These calculated values have been blurred a little, so none is exact

[approximate DFT-r2SCAN] GaP [F-43m], Hf migration by the interstitial mechanism, zinc-blende, charge 0, unpaired electrons: 2: E_mig for 3D diffusion = 1.34 eV
[approximate DFT-HSE06] alpha-Al2O3 [R-3c], Ca on Al's site next to La on Al's site: binding energy E_b ((Ca_Al-La_Al) (q = 0) formed from Ca_Al (q = 0) + La_Al (q = 0), isolated defects minus complex) = 0.87 eV
[approximate DFT-HSE06] hafnium zirconium oxide (HfZrO4) [Pc], v_O center, an ordered alloy: (+/0) defect level above the top of the valence band = 3.69 eV
[approximate DFT-r2SCAN] Rh, migration of the Ag_Rh–v_Rh pair: E_mig for 3D diffusion = 1.96 eV
[approximate DFT-HSE06] hafnon (HfSiO4), (N_O–F_O) defect complex (remark: the host may rearrange around F_O–N_O(-2); the host may rearrange around F_O(-1)): binding energy E_b ((F_O-N_O) (q = -2) formed from F_O (q = -1) + N_O (q = -1), isolated defects minus complex) = -0.04 eV
[approximate DFT-r2SCAN] TiO2 [I41/amd], Si migration by the vacancy mechanism, anatase, on Ti's site, paired with a vacancy of Ti, charge -4: [1 0 0] migration barrier = 2.38 eV
[approximate DFT-HSE06] 2H-WSe2, (v_Se–v_Se) defect complex: binding energy E_b ((v_Se-v_Se) (q = -1) formed from v_Se (q = -1) + v_Se (q = 0), isolated defects minus complex) = 0.67 eV
[approximate DFT-HSE06] hafnium oxide (HfO2) [Pca21], (Sr_Hf–Si_Hf) defect complex (remark: some electrons of Si_Hf–Sr_Hf(-4) may be the host's own): binding energy E_b ((Si_Hf-Sr_Hf) (q = -4) formed from Si_Hf (q = -2) + Sr_Hf (q = -2), isolated defects minus complex) = -0.05 eV
[approximate DFT-HSE06] Si, (Sb_Si–As_Si) defect complex: binding energy E_b ((As_Si-Sb_Si) (q = +2) formed from As_Si (q = +1) + Sb_Si (q = +1), isolated defects minus complex) = -0.8 eV
[approximate DFT-r2SCAN] wurtzite BeO [P63mc], migration of the N_O–v_O pair, singly positive: migration barrier within the (0 0 1) plane = 2.78 eV
[approximate DFT-HSE06] monoclinic Ga2O3, (Li_Ga–C_O) defect complex (remark: C_O–Li_Ga(+4) has rearranged away from the named sites): (4+/2+) defect level above the top of the valence band = 3.43 eV
[approximate DFT-HSE06] rhombohedral AlLaO3 [R-3c], (N_O–F_O) defect complex: binding energy E_b ((F_O-N_O) (q = +4) formed from F_O (q = +1) + N_O (q = +3), isolated defects minus complex) = -0.37 eV
[approximate DFT-r2SCAN] AlAs [F-43m], K migration by the interstitial mechanism, zinc-blende, charge +1: E_mig for 3D diffusion = 1.03 eV
[approximate DFT-HSE06] 3C-SiC, (Al_Si–Al_Si) defect complex (remark: Al_Si(0) may not be converged): binding energy E_b ((Al_Si-Al_Si) (q = 0) formed from Al_Si (q = 0) + Al_Si (q = 0), isolated defects minus complex) = -0.18 eV
[approximate DFT-HSE06] wurtzite GaN [P63mc], S on N's site next to Sn on Ga's site: binding energy E_b (E_F at midgap, isolated defects minus complex) = -1.08 eV
[approximate DFT-HSE06] gallium arsenide (GaAs), (O_As–Be_Ga) defect complex: binding energy E_b ((Be_Ga-O_As) (q = 0) formed from Be_Ga (q = -1) + O_As (q = +1), isolated defects minus complex) = 0.29 eV
[approximate DFT-HSE06] Ge, F_i center: (+/-) defect level above the top of the valence band = -0.23 eV
[approximate DFT-HSE06] α-quartz SiO2, (H_i–v_O) defect complex: binding energy E_b (neutral defects, isolated defects minus complex) = 1.37 eV
[approximate DFT-HSE06] indium phosphide (InP), (Zn_In–C_P) defect complex (remark: C_P–Zn_In(+2) can rearrange into a lower defect; the host may rearrange around C_P–Zn_In(+2)): (2+/-) defect level above the top of the valence band = 0.3 eV
[approximate DFT-r2SCAN] tetragonal TiSrO3 [I4/mcm], gold diffusing interstitially, singly positive: E_mig for 3D diffusion = 1.87 eV
[approximate DFT-HSE06] Si3N4 [P63/m], B migration by the interstitial mechanism, β-phase, charge -1: [0 0 1] migration barrier = 0.87 eV
[approximate DFT-HSE06] hexagonal GeO2, (Hf_Ge–Hf_Ge) defect complex: binding energy E_b (neutral defects, isolated defects minus complex) = -0.39 eV
[approximate DFT-HSE06] cubic Sc2O3 [Ia-3], N on O's site next to Si on Sc's site: binding energy E_b (neutral defects, isolated defects minus complex) = 4.13 eV
[approximate DFT-HSE06] zinc-blende ZnSe [F-43m], N on Se's site next to a vacancy of Se: (+/-) defect level above the top of the valence band = 2.16 eV
[approximate DFT-HSE06] monoclinic ZrO2 [P21/c], (La_Zr–Al_Zr) defect complex: binding energy E_b ((Al_Zr-La_Zr) (q = -2) formed from Al_Zr (q = -1) + La_Zr (q = -1), isolated defects minus complex) = 0.3 eV
[approximate DFT-HSE06] zircon-type ZrSiO4 [I41/amd], manganese diffusing interstitially, triply positive, unpaired electrons: 4: [0 0 1] migration barrier = 0.6 eV
[approximate DFT-r2SCAN] bulk 2H-WS2 [P63/mmc], nickel diffusing interstitially, net charge 0: migration barrier within the (0 0 1) plane = 0.98 eV
[approximate DFT-r2SCAN] titanium nitride (TiN), migration of the Cu_Ti–v_Ti pair: E_mig for 3D diffusion = 2.44 eV
[approximate DFT-HSE06] Si2N2O [Cmc21], (v_N–B_Si) defect complex (remark: B_Si–v_N can rearrange into a lower defect; v_N can rearrange into a lower defect): binding energy E_b ((B_Si-v_N) (q = -2) formed from B_Si (q = -1) + v_N (q = -1), isolated defects minus complex) = -0.97 eV
[approximate DFT-HSE06] zinc oxide (ZnO), (Na_Zn–Cu_Zn) defect complex (remark: a level of Na_Zn may be missing): binding energy E_b (neutral defects, isolated defects minus complex) = 0.63 eV
[approximate DFT-HSE06] indium gallium zinc oxide (InGaZnO4) [P2/m], (N_O–Li_Zn) defect complex, an ordered alloy: (3+/-) defect level above the top of the valence band = 1.51 eV
[approximate DFT-HSE06] cuprite Cu2O [Pn-3m], sodium diffusing interstitially, singly positive: E_mig for 3D diffusion = 0.17 eV